Estimates for ideal, clean interfaces

Q: What does surrogate r2SCAN+rVV10 give for Cu(111) on TiB(101) (FeB structure) (remark: this method has passed no lab check, and failed one on pairs that react)?
A: The work of separation is 3.07 J/m².

Q: What does surrogate r2SCAN+rVV10 give for cubic YPt3 (100)/tetragonal TaRu (101)?
A: The work of separation is 4.94 J/m².

Task: estimate the surrogate r2SCAN+rVV10 result for L12 Ni3Si (111)/cubic CuI (111)A (remark: this method failed a lab check: work of separation).
Answer: work of separation 1.07 J/m²

Q: What does surrogate r2SCAN+rVV10 give for tetragonal TiAlN2 (110) [rock salt (100)]/cubic MgS (100) (remark: this method failed a lab check: work of separation)?
A: The work of separation is 0.64 J/m².

Q: What does surrogate r2SCAN+rVV10 give for body-centered cubic W (110)/tetragonal TiAl3 (001)?
A: The work of separation is 5.29 J/m².

Q: What does surrogate r2SCAN+rVV10 give for tetragonal Y2BiO2 (001)/monoclinic TiO (20-1)?
A: The work of separation is 1.85 J/m².

Q: What does surrogate r2SCAN+rVV10 give for rhombohedral Ti2O3 (11-20)/tetragonal AgYTe2 (101) (remark: this method failed a lab check: work of separation)?
A: The work of separation is 0.84 J/m².

Task: estimate the surrogate r2SCAN+rVV10 result for Fd-3m YNi2(111) on C2/m In2Ge2O7(010) (remark: this method failed a lab check: work of separation).
Answer: work of separation 3.23 J/m²

Task: estimate the surrogate r2SCAN+rVV10 result for orthorhombic antiperovskite Ba3GeO (010)/trigonal Sm2O2S (01-11).
Answer: work of separation 0.98 J/m²

Task: estimate the surrogate r2SCAN+rVV10 result for C11b TaNi2 (110)/orthorhombic Ag3PSe4 (010) (remark: this method failed a lab check: work of separation).
Answer: work of separation 2.04 J/m²

Q: What does surrogate r2SCAN+rVV10 give for hexagonal Re (0001)/cubic Ba3SnO (110)?
A: The work of separation is 1.28 J/m².

Task: estimate the surrogate r2SCAN+rVV10 result for I4/mcm CuAl2(211) on Fm-3m Pd(100).
Answer: work of separation 4.83 J/m²

Q: What does surrogate r2SCAN+rVV10 give for rhombohedral Ni3Se2 (10-11)/TiO2 (100) [P4_2/mnm] (remark: this method failed a lab check: work of separation)?
A: The work of separation is 0.5 J/m².

Q: What does surrogate r2SCAN+rVV10 give for Fd-3m Bi2Ir2O7(110) on Pm-3m BaMoO3(110)?
A: The work of separation is 3.04 J/m².

Task: estimate the surrogate r2SCAN+rVV10 result for hexagonal Ti2InN (0001)/tetragonal Hf2Ge (112).
Answer: work of separation 4.1 J/m²

Q: What does surrogate r2SCAN+rVV10 give for ε-ZnO2H2 (101)/monoclinic ScTaO4 (010)?
A: The work of separation is 1.02 J/m².